Estimates for ideal, clean interfaces

{"compound": "R-3m Y2C(0001) on P4/mbm Ta3B2(110)", "method": "surrogate r2SCAN+rVV10", "ideal work of separation (W_sep) [J m⁻²]": 3.32}
{"compound": "P-31m InSiTe3(0001) on R-3m Tl2O(0001)", "method": "surrogate r2SCAN+rVV10", "ideal work of separation (W_sep) [J m⁻²]": 0.34}
{"compound": "Fm-3m InTe(111)/P6/mmm AlB2(0001)", "method": "surrogate r2SCAN+rVV10", "ideal work of separation (W_sep) [J m⁻²]": 1.19}
{"compound": "P6/mmm ZrB2(0001) on Pm-3m ErMg(100)", "method": "surrogate r2SCAN+rVV10", "ideal work of separation (W_sep) [J m⁻²]": 4.47}